At the ML-r²SCAN shifted to the HSE06 gap level, triclinic TeO₃ (tellurium(VI) oxide) [P-1] shows an onset of direct absorption at 1 per μm of 3.66 eV.
At the ML-r²SCAN shifted to the HSE06 gap level, monoclinic HgMg₂(O₂)(PO₄)₂ [C2/c] shows an onset of direct absorption at 1 per μm of 4.31 eV.
At the ML-r²SCAN+U+rVV10 shifted to the HSE06 gap level, RbYCrCl6 [C2] shows an onset of direct absorption at 1 per μm of 3.64 eV.
According to ML-r²SCAN+U shifted to the HSE06 gap, monoclinic MnAl₃V₅NiO₂₀ [P2₁] has an onset of direct absorption at 1 per μm of 3.38 eV.